Estimates, from a fitted model

# ML-estimated band gap [eV]; ML-estimated formation enthalpy [eV/atom]
Ag$_2$Dy$_2$SeS$_3$: 2.15 -1.48
Mn0.98Ga1.8492Al0.1608O4: 3.74 -2.33
B$_{0.4}$Ga$_{0.6}$N: 4.36 -0.85
Sc$_2$Fe$_4$O$_9$: 1.96 -2.45
GaSb$_{0.8}$Bi$_{0.2}$: 0.32 -0.16
Ba$_{0.5}$Nd$_{0.5}$HBr: 1.93 -1.60
KLu(BrO$_3$)$_4$: 5.09 -0.67
YKGeSe$_4$: 2.24 -1.29
Zn$_{0.5}$Cd$_{2.5}$P$_2$: 0.80 -0.23
Na$_2$CdGeS$_{3.96}$Se$_{0.04}$: 2.92 -0.95
Sc$_{0.7}$Y$_{0.3}$VO$_4$: 3.43 -3.10
ZnCu1.62Ag0.38SnSe4: 0.99 -0.48
triclinic ReSSe$_{0.99}$O$_{0.01}$ [No. 2]: 1.32 -0.56
MoH$_5$C$_{14}$I$_2$F$_9$: 2.02 -0.64
Cs3Bi0.23Sb1.77Br9: 2.47 -1.31
BaHfAl$_2$S$_6$: 2.94 -1.75
RbSnICl$_2$: 2.42 -1.38
Hf0.42Ti2Fe0.58S2N2: 0.70 -1.43
Gd$_4$NiO$_8$Zn: 3.82 -3.11
CrSeI: 1.08 -0.65
Na$_6$TiZn$_3$SiGe$_3$: 0.64 -0.26
Ba1.9Sr0.1B4H2O9: 5.98 -2.65
Ba$_3$Ag$_2$Sn$_2$Se$_8$: 1.62 -1.18
Ca$_2$MgN$_2$: 2.44 -0.94
Cs$_{0.82}$Rb$_{0.18}$PbI$_3$: 1.87 -1.06
SiPd2S6: 1.60 -0.47
K$_{0.7}$Rb$_{0.3}$Ta$_3$Te$_2$O$_{12}$: 3.98 -2.38
Cd3Na0.97K0.03SbS6: 2.23 -0.66
HfS0.67Se1.33: 1.37 -1.59
Ni$_{0.77}$Fe$_{0.23}$O: 3.17 -1.31
Cs$_2$MoAs$_2$O$_2$F$_{14}$: 4.08 -2.46
sodium ferrate(V) (Na$_3$FeO$_4$): 1.16 -1.63